- Al2Cr2Ga3O12V [No. 11]: ML-r²SCAN+U hole effective mass 12.8 m₀
- Zn0.5Cd0.25Mg0.25S0.6875Se0.3125/Zn0.8125Cd0.1875S0.0625Se0.9375 heterostructure, (001) orientation, at the in-plane lattice constant of ZnSe: ML-HSE06+SOC (remark: this method failed a lab check) ΔE_v (first layer relative to the second layer) -0.58 eV
- Re (0001)/ZrNCl monolayer junction: ML-r²SCAN+rVV10 with HSE06 band edges (remark: this method failed a lab check) Φ_Bn 0.08 eV
- BaF12N2P4Sn [No. 107], (110) surface plane: an ML model of the study of adsorption in HSE06 (starting from r²SCAN's structures) adsorption energy E_ads of H at the HSE06 level 0.65 eV
- amorphous Ge30Ti28Te42: ML-r²SCAN with HSE06's shift (remark: a learned potential made the glass; this method failed a lab check) predicted band gap energy by the Tauc method 1.22 eV
- Ba4HfSe6 [R-3c], Ba migration by the vacancy mechanism, charge: 2, path: the easiest: ML-r²SCAN on a learned potential's paths migration barrier E_m 1.15 eV
- amorphous Mg0.46Se0.26S0.28: ML-r²SCAN with HSE06's shift (remark: a learned potential made the glass; this method failed a lab check) predicted band gap energy by the Tauc method 3.22 eV
- Lu2Nb2O7S [No. 88], (101) surface plane, from the bulk band edges: ML-r2SCAN meta-GGA ionization potential 5.92 eV
- PtBi2 on GaN(0001): ML-r2SCAN meta-GGA interface energy 1.71 J/m²
- Ge2MoO6 [No. 136], pair of Mo_Ge and Ge_Mo antisite defects, charge: 0: ML-r²SCAN+U formation energy of a close antisite pair -0.08 eV
- Mg2CaCl6 [P-31m], (2-1-12) surface: ML-r²SCAN+rVV10 ionization potential 7.96 eV
- amorphous Co0.75Hf0.15B0.1: ML-r2SCAN meta-GGA (remark: a learned potential made the glass) ρ 10.20 g cm⁻³
- rhombohedral SrCN2 (01-12) with a rhombohedral Ba3W2O9 (01-12) overlayer, coincidence cell 3: ML-r²SCAN+rVV10 with HSE06 band edges ΔE_v (film relative to the substrate) -1.78 eV
- Y6ThS4 [Cmcm]: ML-r2SCAN meta-GGA plasma frequency ω_p 2.25 eV
- β-(AlxGa1−x)2O3 (x = 0.625)/β-Al1.25In0.5Ga0.25O3 heterostructure, (010) orientation, at the in-plane lattice constant of β-AlIn0.25Ga0.75O3: an ML model of a dielectric-dependent hybrid+SOC (remark: this method failed a lab check) ΔE_v (first layer relative to the second layer) 0.07 eV
- Au4GaRhSc2 [No. 166]: ML-r2SCAN meta-GGA bulk modulus 133 GPa